Compound; Method; Remark; DC dielectric constant
amorphous Zr51La34Hf15 oxide; ML-r2SCAN meta-GGA; a learned potential made the glass; 23.9
non-crystalline TiO0.959N0.694; ML-r2SCAN meta-GGA; a learned potential made the glass; 36.5